Surrogate-model predictions

Task: estimate the ML-predicted r²SCAN+rVV10 result for hexagonal WC(10-10) on top of cubic GaSb(111)B (remark: this method failed a lab check: work of separation).
Answer: work of separation W$_{sep}$ 1.65 J/m2